Surrogate-model predictions

ML-estimated r2SCAN+rVV10 predicts that ScNi2(100) [Fd-3m] covered by LiPb(10-11) [R-3m] has a work of separation W_sep of 2.19 J m⁻².

ML-estimated r2SCAN+rVV10 gives BiNbO4(110) [Pnna] covered by CuTe(001) [Pmmn] (remark: this method failed a lab check: work of separation) a work of separation W_sep of 0.28 J m⁻².

ML-estimated r2SCAN+rVV10 gives Nb2O5(100) [C2/c] covered by SrTl(111) [Pm-3m] (remark: this method failed a lab check: work of separation) a work of separation W_sep of 1.58 J m⁻².

ML-estimated r2SCAN+rVV10 predicts that ZrPtGe(100) [Pnma] covered by Nb3Au(110) [Pm-3n] has a work of separation W_sep of 4.25 J m⁻².